Every entry in this file is a machine-learned estimate of what the listed functional would return, not a calculated or measured result. Some random noise has been added.

For the first-neighbour pair formed by an extra vanadium atom between lattice sites and the Cr_i defect in bulk hexagonal BN, the binding energy (separated minus paired, all defects neutral) at the estimated HSE06 level of theory is 1.9 eV.
The estimated HSE06 value of the binding energy for a pair of adjacent defects in La2O3 comprising an interstitial Pt atom and Au at an interstitial site (remark: all defects neutral) is about 3.6 eV.
According to estimated HSE06, the pairwise binding energy for Ta on the Ca sublattice as a nearest neighbour of Te on the F sublattice in CaF2 (Fm-3m) (remark: all defects neutral) equals 6.3 eV.
Within estimated HSE06, the binding energy (separated minus paired, all defects neutral) for Au at a site normally held by Si paired with Cl at a site normally held by C at nearest-neighbour distance in SiC (F-43m) comes to 3.9 eV.
Estimated HSE06 predicts the neutral complex binding energy for the nearest-neighbour configuration of the C_i defect and Te at a site normally held by O in bixbyite Sc2O3 to be 0.81 eV.
System: a complex of an extra Nb atom between lattice sites and one Br atom in place of a host Te atom at nearest-neighbour separation in zinc-blende ZnTe; functional: estimated HSE06; pair binding strength (energy by which the neutral pair lies below its separate neutral constituents): 0.66 eV.
This section concerns the 1NN complex of a vacancy on the Al sublattice with Sb at a site normally held by Al in θ-Al2O3, whose defect-pair binding energy (all species neutral, positive for attraction) in estimated HSE06 is 7.3 eV.
